Estimated by a model fitted to DFT

| Compound | Space group | System | Theory | Migration barrier [eV] |
|---|---|---|---|---|
| 4H-silicon carbide | P6₃mc | V_{C}-mediated Sn_{C} diffusion, q=-1 | ML-estimated r2SCAN meta-GGA | 4.97 |
| GaSb | F-43m | Re migration by the vacancy mechanism, zinc-blende, on Ga's site, paired with a vacancy of Ga, charge +2 | ML-estimated r2SCAN meta-GGA | 1.86 |